Mn2PtGaSb2 (R3m) | ML-DFT (r2SCAN) | plasma frequency 4.26 eV
Ba2Pt4ZnIn3 (P-4m2) | ML-DFT (r2SCAN) | plasma frequency 4.27 eV
Sr8IrAg2 (C2/m) | ML-DFT (r2SCAN) | plasma frequency 2.08 eV
Cu3Ge2Sb5 (P4/mmm) | ML-r2SCAN+rVV10 | plasma frequency 6.56 eV
PtGa26As27 (F-43m) | ML-DFT (r2SCAN) | plasma frequency 1.64 eV
SrLaPt2 (Amm2) | ML-DFT (r2SCAN) | plasma frequency 4.21 eV
LaYSn (P3m1) | ML-DFT (r2SCAN) | plasma frequency 1.94 eV
YMn2Ni (Cmcm) | ML-DFT (r2SCAN) | plasma frequency 2.52 eV
Ca2Au3Ge2 (C2/m) | ML-r2SCAN, from the Fermi surface | mean plasma frequency 4.08 eV
Ta12Co3Si3Mo2 (Imm2) | ML-DFT (r2SCAN) | plasma frequency 2.01 eV
V2Cr4Cu3C3 (C2/c) | ML-DFT (r2SCAN) | plasma frequency 1.67 eV
NiInO3 (I-42m) | ML-r2SCAN+U | plasma frequency 1.70 eV